Machine-learning estimates, not calculations

germanium monosulfide (001)/cesium hexachloroplumbate(IV) (110) junction
functional: surrogate r2SCAN+rVV10
work of separation: 0.43 J/m²

R-3c LaAlO3(01-12) on R-3m KPrO2(10-14)
functional: surrogate r2SCAN+rVV10
work of separation: 1.11 J/m²

ruthenium (0001) on TaN-ended tungsten carbide-type tantalum nitride (10−11)
functional: surrogate r2SCAN+rVV10
remark: this method has passed no lab check, and failed one on pairs that react
work of separation: 4.13 J/m²

iron (110)/tetragonal yttrium disilicide (103) junction
functional: surrogate r2SCAN+rVV10
work of separation: 3.35 J/m²

erbium antimonide (100)/titanium (10-10) junction
functional: surrogate r2SCAN+rVV10
work of separation: 2.49 J/m²

CuPd (110) on tungsten trioxide (−101)
functional: surrogate r2SCAN+rVV10
remark: this method failed a lab check: a work of adhesion's change between two substrates
work of separation: 0.7 J/m²

polar orthorhombic zirconia (210)/calcium metaniobate (100) junction
functional: surrogate r2SCAN+rVV10
work of separation: 1.61 J/m²

P-421c Pd4Se(001) on P-6m2 MoC(10-10)
functional: surrogate r2SCAN+rVV10
work of separation: 3.67 J/m²

rubidium chloride (100)/Rb2PtC2 (10-10) junction
functional: surrogate r2SCAN+rVV10
work of separation: 0.18 J/m²

tetragonal lead titanate (210)/barium stannate (110) junction
functional: surrogate r2SCAN+rVV10
work of separation: 2.05 J/m²

magnesium tungstate (010)/cobalt(II) fluoride (100) junction
functional: surrogate r2SCAN+rVV10
work of separation: 0.67 J/m²

P2/c InTaO4(110) on P42/nmc ZrO2(100)
functional: surrogate r2SCAN+rVV10
work of separation: 2.79 J/m²

SrGa4 (101)/dysprosium (0001) junction
functional: surrogate r2SCAN+rVV10
work of separation: 2.59 J/m²

ditantalum nitride (0001)/nickel titanate (0001) junction
functional: surrogate r2SCAN+rVV10
remark: this method failed a lab check: work of separation
work of separation: 3.66 J/m²

P21/m HfTe3(001) on Pm-3m FeNi3(110)
functional: surrogate r2SCAN+rVV10
work of separation: 1.79 J/m²

lanthanum monosulfide (100)/scandium monogermanide (001) junction
functional: surrogate r2SCAN+rVV10
work of separation: 1.1 J/m²

Fm-3m LuS(100) on R-3m Bi2Te3(0001)
functional: surrogate r2SCAN+rVV10
remark: this method failed a lab check: work of separation
work of separation: 0.87 J/m²

ZrW2 (110)/tantalum nitride (10-11) (P-62m) junction
functional: surrogate r2SCAN+rVV10
work of separation: 4.09 J/m²

Pnma ThS2(001) on R-3m Ca2PI(0001)
functional: surrogate r2SCAN+rVV10
work of separation: 0.49 J/m²

bismuth selenide (0001)/thorium dioxide (111) junction
functional: surrogate r2SCAN+rVV10
work of separation: 0.5 J/m²

Pnma ZrPtGe(001) on Cmcm Pd3Te2(110)
functional: surrogate r2SCAN+rVV10
work of separation: 3.18 J/m²

Fm-3m GeTe(100) on I-42d MgGeAs2(001)
functional: surrogate r2SCAN+rVV10
work of separation: 0.83 J/m²

yttrium antimonide (100)/technetium (10-10) junction
functional: surrogate r2SCAN+rVV10
work of separation: 2.52 J/m²

zinc tin phosphide (110)/praseodymium scandate (100) junction
functional: surrogate r2SCAN+rVV10
work of separation: 1.27 J/m²